Estimates, from a fitted model

Columns: ML-estimated melting point [K]; ML-estimated formation enthalpy [eV/atom]
copper antimony ditelluride: 771, -0.13
Li₃Bi₂Cl₉: 655, -1.43
In₂Co₃Se₂: 1150, -0.28
Ca4Nb2O9: 2262, -3.27
arsenic trifluoride: 299, -2.19
bromine monochloride: 219, -0.12
RbCu: 567, 0.15
Ba2PBr: 1583, -1.80